ML estimates for real and hypothetical materials (not simulated directly):

Within an ML model of a dielectric-dependent hybrid + spin-orbit coupling, the PbSnO3/CaHfO3 heterojunction, (001) orientation, at the in-plane lattice constant of BaHf0.25Ge0.75O3 (remark: this method failed a lab check) is found to have an E_v(PbSnO3) - E_v(CaHfO3) of 0.8 eV.

the β-Al1.5In0.25Ga0.25O3/β-Al0.5In0.25Ga1.25O3 heterojunction, (−201) orientation, at the in-plane lattice constant of β-Al0.75Ga1.25O3 was studied in an ML model of a dielectric-dependent hybrid + spin-orbit coupling (remark: this method failed a lab check), where its E_v(β-Al1.5In0.25Ga0.25O3) - E_v(β-Al0.5In0.25Ga1.25O3) equals -0.3 eV.

KNbO3/K0.5Ag0.5NbO3 on Ba0.5Sr0.5TiO3(001) was studied in an ML model of a dielectric-dependent hybrid + spin-orbit coupling (remark: this method failed a lab check), where its E_v(KNbO3) - E_v(K0.5Ag0.5NbO3) equals -0.4 eV.

β-In0.25Ga1.75O3/β-AlIn0.25Ga0.75O3 on β-Al0.75In0.5Ga0.75O3(010) was studied in an ML model of a dielectric-dependent hybrid + spin-orbit coupling (remark: this method failed a lab check), where its E_v(β-In0.25Ga1.75O3) - E_v(β-AlIn0.25Ga0.75O3) equals 0.0 eV.

the PbTiO3/AgNbO3 heterojunction, (001) orientation, at the in-plane lattice constant of BiScO3 was studied in an ML model of a dielectric-dependent hybrid + spin-orbit coupling (remark: this method failed a lab check), where its E_v(PbTiO3) - E_v(AgNbO3) equals 0.2 eV.

PbTiO3/KNbO3 on BaTiO3(001) was studied in an ML model of a dielectric-dependent hybrid + spin-orbit coupling (remark: this method failed a lab check), where its E_v(PbTiO3) - E_v(KNbO3) equals 1.0 eV.

the Bi0.5La0.5InO3/CaSnO3 heterojunction, (001) orientation, at the in-plane lattice constant of SrTiO3 was studied in an ML model of a dielectric-dependent hybrid + spin-orbit coupling (remark: this method failed a lab check), where its E_v(La0.5Bi0.5InO3) - E_v(CaSnO3) equals 1.6 eV.

Within an ML model of a dielectric-dependent hybrid + spin-orbit coupling, K0.5Ag0.5TaO3/LaYO3 on KTaO3(001) (remark: this method failed a lab check) is found to have an E_v(K0.5Ag0.5TaO3) - E_v(LaYO3) of 0.2 eV.

the SrTi0.25Sn0.75O3/LaY0.25Al0.75O3 heterojunction, (001) orientation, at the in-plane lattice constant of Ca0.5Pb0.5TiO3 was studied in an ML model of a dielectric-dependent hybrid + spin-orbit coupling (remark: this method failed a lab check), where its E_v(SrSn0.75Ti0.25O3) - E_v(LaAl0.75Y0.25O3) equals -0.4 eV.

the KSb0.25Ta0.75O3/KNbO3 heterojunction, (001) orientation, at the in-plane lattice constant of SrTiO3 was studied in an ML model of a dielectric-dependent hybrid + spin-orbit coupling (remark: this method failed a lab check), where its E_v(KTa0.75Sb0.25O3) - E_v(KNbO3) equals -0.4 eV.

Within an ML model of a dielectric-dependent hybrid + spin-orbit coupling, the β-Ga0.5Al1.5O3/β-Ga1.25Al0.75O3 heterojunction, (−201) orientation, at the in-plane lattice constant of β-Al0.25Ga1.75O3 (remark: this method failed a lab check) is found to have an E_v(β-Al1.5Ga0.5O3) - E_v(β-Al0.75Ga1.25O3) of -0.2 eV.

the β-Al0.25In0.5Ga1.25O3/β-Ga0.75Al1.25O3 heterojunction, (010) orientation, at the in-plane lattice constant of β-AlGaO3 was studied in an ML model of a dielectric-dependent hybrid + spin-orbit coupling (remark: this method failed a lab check), where its E_v(β-Al0.25In0.5Ga1.25O3) - E_v(β-Al1.25Ga0.75O3) equals 0.3 eV.